Rough figures, taken from calculations and perturbed at random

{"compound": "diamond (carbon)", "system": "As–S complex (As(C)–S(C))", "method": "approximate hybrid DFT (HSE06)", "binding energy (positive if they attract) (As_C(+1) + S_C(+1) → As_C–S_C(+2)) [eV]": -1.55}
{"compound": "monoclinic HfO2", "space_group": "P21/c", "system": "Sn on Hf's site next to interstitial N", "method": "approximate hybrid DFT (HSE06)", "remark": "Sn_Hf–N_i(+5) may not be converged; N_i can rearrange into a lower defect", "binding energy (positive if they attract) (Fermi level at the host's own trapped hole's level) [eV]": 1.13}
{"compound": "monoclinic ordered Hf0.5Zr0.5O2", "space_group": "#7", "system": "F–Si complex (F(O)–Si(Hf)), ordered alloy structure", "method": "approximate hybrid DFT (HSE06)", "binding energy (positive if they attract) (Fermi level at mid-gap) [eV]": 0.53}
{"compound": "rutile tin dioxide", "space_group": "#136", "system": "N–vacancy complex (N(O)–v(O))", "method": "approximate hybrid DFT (HSE06)", "remark": "N_O–v_O(+6) may not be converged; the host may rearrange around N_O–v_O(+6); N_O(+5) can rearrange into a lower defect; N_O(+5) may not be converged; the host may rearrange around N_O(+5)", "binding energy (positive if they attract) (Fermi level at the valence band's top) [eV]": -2.14}
{"compound": "beta-Si3N4", "space_group": "P63/m", "system": "Hf on Si's site next to Mg on Si's site", "method": "approximate hybrid DFT (HSE06)", "binding energy (positive if they attract) (Hf_Si(0) + Mg_Si(-1) → Hf_Si–Mg_Si(-1)) [eV]": -0.18}
{"compound": "zircon (ZrSiO4)", "system": "Al–N complex (Al(Si)–N(O))", "method": "approximate hybrid DFT (HSE06)", "remark": "the host may rearrange around Al_Si–N_O(+2)", "binding energy (positive if they attract) (Al_Si(-1) + N_O(+3) → Al_Si–N_O(+2)) [eV]": 3.49}
{"compound": "monoclinic ZrO2", "space_group": "P21/c", "system": "Mg on Zr's site next to N on O's site", "method": "approximate hybrid DFT (HSE06)", "binding energy (positive if they attract) (Mg_Zr(-2) + N_O(+2) → Mg_Zr–N_O(0)) [eV]": 2.15}
{"compound": "rutile GeO2", "space_group": "P42/mnm", "system": "N on O's site next to N on O's site", "method": "approximate hybrid DFT (HSE06)", "binding energy (positive if they attract) (Fermi level at the conduction band's bottom) [eV]": -0.31}
{"compound": "α-alumina", "space_group": "#167", "system": "Si–H complex (Si(Al)–H(i))", "method": "approximate hybrid DFT (HSE06)", "binding energy (positive if they attract) (Si_Al(0) + H_i(-1) → Si_Al–H_i(-1)) [eV]": 1.86}
{"compound": "zinc-blende gallium arsenide", "space_group": "#216", "system": "Sn–H complex (Sn(Ga)–H(i))", "method": "approximate hybrid DFT (HSE06)", "binding energy (positive if they attract) (Fermi level at the valence band's top) [eV]": -0.54}
{"compound": "h-boron nitride", "system": "boron–nitrogen divacancy (v(B)–v(N))", "method": "approximate hybrid DFT (HSE06)", "remark": "v_B can rearrange into a lower defect", "binding energy (positive if they attract) (v_B(-1) + v_N(0) → v_B–v_N(-1)) [eV]": 5.83}
{"compound": "2H-WS2", "space_group": "P63/mmc", "system": "N on S's site next to a vacancy of S", "method": "approximate hybrid DFT (HSE06)", "binding energy (positive if they attract) (between neutral defects) [eV]": 0.51}
{"compound": "hexagonal lanthanum oxide", "space_group": "#164", "system": "Al–Ge complex (Al(La)–Ge(La))", "method": "approximate hybrid DFT (HSE06)", "binding energy (positive if they attract) (Al_La(0) + Ge_La(-3) → Al_La–Ge_La(-3)) [eV]": 0.82}
{"compound": "silicon-I", "system": "Se–Ni complex (Se(Si)–Ni(i))", "method": "approximate hybrid DFT (HSE06)", "binding energy (positive if they attract) (Fermi level at the valence band's top) [eV]": 0.11}
{"compound": "cubic cuprous oxide", "space_group": "#224", "system": "Cl–H complex (Cl(O)–H(i))", "method": "approximate hybrid DFT (HSE06)", "remark": "the host may rearrange around Cl_O(-1)", "binding energy (positive if they attract) (Cl_O(-1) + H_i(0) → Cl_O–H_i(-1)) [eV]": 1.04}
{"compound": "wurtzite gallium nitride", "system": "Be–In complex (Be(Ga)–In(Ga))", "method": "approximate hybrid DFT (HSE06)", "binding energy (positive if they attract) (Be_Ga(0) + In_Ga(0) → Be_Ga–In_Ga(0)) [eV]": -0.16}
{"compound": "bixbyite In2O3", "space_group": "Ia-3", "system": "Zn on In's site next to Zr on In's site", "method": "approximate hybrid DFT (HSE06)", "binding energy (positive if they attract) (Fermi level at mid-gap) [eV]": 0.46}
{"compound": "cubic calcium fluoride", "space_group": "#225", "system": "O–F complex (O(F)–F(i))", "method": "approximate hybrid DFT (HSE06)", "remark": "the host may rearrange around O_F(+1)", "binding energy (positive if they attract) (O_F(+1) + F_i(-1) → O_F–F_i(0)) [eV]": 2.05}
{"compound": "zinc-blende Si0.5Ge0.5", "system": "As–Sb complex (As(Si)–Sb(Si)), ordered alloy structure", "method": "approximate hybrid DFT (HSE06)", "binding energy (positive if they attract) (between neutral defects) [eV]": -0.42}
{"compound": "wurtzite aluminum nitride", "space_group": "#186", "system": "B–vacancy complex (B(Al)–v(Al))", "method": "approximate hybrid DFT (HSE06)", "remark": "B_Al–v_Al can rearrange into a lower defect; v_Al can rearrange into a lower defect", "binding energy (positive if they attract) (between neutral defects) [eV]": 0.37}
{"compound": "cubic indium phosphide", "space_group": "#216", "system": "O–Se complex (O(P)–Se(P))", "method": "approximate hybrid DFT (HSE06)", "remark": "the host may rearrange around O_P–Se_P(0)", "binding energy (positive if they attract) (Fermi level at the conduction band's bottom) [eV]": 0.34}
{"compound": "4H-silicon carbide", "system": "F–N complex (F(C)–N(i))", "method": "approximate hybrid DFT (HSE06)", "remark": "F_C–N_i can rearrange into a lower defect; N_i can rearrange into a lower defect", "binding energy (positive if they attract) (F_C(+1) + N_i(0) → F_C–N_i(+1)) [eV]": 4.05}
{"compound": "germanium-I", "system": "F–O complex (F(i)–O(i))", "method": "approximate hybrid DFT (HSE06)", "binding energy (positive if they attract) (F_i(+1) + O_i(0) → F_i–O_i(+1)) [eV]": 0.39}
{"compound": "β-gallium oxide", "system": "Ge–Hf complex (Ge(Ga)–Hf(Ga))", "method": "approximate hybrid DFT (HSE06)", "binding energy (positive if they attract) (between neutral defects) [eV]": -0.41}